Surrogate-model predictions

At the ML-r²SCAN+rVV10 level, the ScGe2(021)/Cs2HgO2(101) interface (remark: this method failed a lab check: work of separation) shows a work of separation W_sep of 0.39 J m-2.
According to ML-r²SCAN+rVV10, Fd-3m ZrW2(111) on I4/mmm HfH2(101) has a work of separation W_sep of 4.03 J m-2.
According to ML-r²SCAN+rVV10, an Ir(001) coating on C40-structured NbSi2(0001) (remark: this method has passed no lab check, and failed one on pairs that react) has a work of separation W_sep of 5.42 J m-2.
At the ML-r²SCAN+rVV10 level, the Nb6C5(11-1)/Cs(110) interface shows a work of separation W_sep of 0.99 J m-2.